A machine-learned model estimated all of the following values to approximate the stated functional; they are not calculations or measurements. Some random noise has been added.

Entry for the Nb–Ta complex (Nbᵢ–Taᵢ) in germanium: ML-predicted HSE06 E_bind for neutral defects (positive means attraction) = 2.3 eV.
We report the ML-predicted HSE06 capture energy (drop in energy on adding one neutral interstitial to the neutral cluster) for Ge containing the tungsten interstitial attached to the As2V complex as 2.8 eV.
Applied to antimony incorporated on the germanium sublattice adjacent to zinc incorporated on the germanium sublattice (Sb_Ge–Zn_Ge) in zinc-blende SiGe (F-43m, no. 216, ordered alloy), ML-predicted HSE06 gives the E_b (neutral pair from neutral constituents, positive means attraction) as 1.64 eV.
Checked the ML-predicted HSE06 binding energy (neutral defects, positive = bound) for a Ga_Ge-Au_i pair in zinc-blende Si0.5Ge0.5 (an ordered alloy) and got 0.81 eV.
The ML-predicted HSE06 prediction for the pair binding energy (> 0 is attractive) for neutral defects of a pair made of a bromine substitutional and oxygen in an interstitial position in diamond cubic Si (Fd-3m) is 1.5 eV.
ML-predicted HSE06 puts the complex binding energy (neutral defects, isolated defects minus complex) for the Au_i-S_i complex in diamond cubic Si at about 0.66 eV.
The table lists the ML-predicted HSE06 binding energy (positive if they attract) (between neutral defects) for Be on Ge's site next to interstitial Zn in zinc-blende SiGe (F-43m, an ordered alloy) as about 2.2 eV.
Applied to a vacancy of Ge next to W on Ge's site in diamond-cubic Ge (Fd-3m), ML-predicted HSE06 gives the binding energy Eb (positive = bound) for neutral pair from neutral constituents as about 1.9 eV.
The ML-predicted HSE06 binding energy E$_b$ (neutral defects, positive = bound) for the Sb$_{\mathrm{Ge}}$–Be$_{\mathrm{Ge}}$ complex in diamond-cubic germanium is 1.4 eV.
We consider the defect in diamond-cubic Ge (Fd-3m) made by adding a single zirconium interstitial to the dopant-decorated vacancy In3V, for which the ML-predicted HSE06 trap binding energy (last interstitial only, all species neutral, positive if trapped) is 1.4 eV.
At the ML-predicted HSE06 level, the overall binding energy for a single ZnMg3V defect in diamond cubic Si (Fd-3m) (remark: all defects neutral) is about 6.2 eV.
ML-predicted HSE06 incremental interstitial binding energy for the complex formed when a single hafnium interstitial joins a vacancy decorated with three Se on adjacent substitutional sites in diamond cubic Si (remark: all defects neutral): about 2.1 eV.
For the association energy for neutral defects (energy cost of separating the pair) of the (W_Si + Ag_i) complex in zinc-blende SiGe (alloy with ordered site occupancy), ML-predicted HSE06 yields 1.66 eV.
The value we adopt for the ML-predicted HSE06 total association energy (energy released when the vacancy and all dopants come together, all species neutral) of the vacancy-centred N3GaV cluster in diamond-cubic Ge (Fd-3m) is 5.8 eV.
With the ML-predicted HSE06 functional, the binding energy (positive if they attract) (between neutral defects) for a chromium–yttrium defect pair (CrSi–YSi) in Si works out to 2.04 eV.
In the ML-predicted HSE06 description of the complex formed when boron at an interstitial site joins the vacancy-centred Sb4V cluster in diamond-cubic germanium (remark: all defects neutral), the interstitial-to-cluster binding energy is about 2.8 eV.
The predicted binding energy (positive if they attract) (between neutral defects) for antimony replacing germanium neighboring sodium replacing silicon in zinc-blende Si$_{0.5}$Ge$_{0.5}$ (an ordered alloy), using ML-predicted HSE06, is 1.40 eV.
